Machine-learning estimates, not calculations

* polar orthorhombic HfO2 [#29], substitutional scandium impurity at the hafnium site adjacent to interstitial vanadium: surrogate hybrid DFT (HSE06) (remark: shallow levels aren't counted) charge-state transition level (+3/+2) referenced to the VBM 0.28 eV